Machine-learning estimates for possibly hypothetical materials.

With ML-r2SCAN with HSE06's shift, we obtain for glassy Ta₀.₅₃Ge₀.₃₁Pb₀.₁₆O₂.₁₀₅ (remark: a learned potential made the glass; this method failed a lab check) a predicted band gap energy by the Tauc method of 4.62 eV. Calculations on a (0001)-oriented Pt₃S₄ surface in R-3m with ML-BEEF-vdW, on RPBE's structures yield an E_ads of OOH (BEEF-vdW) of 4.26 eV.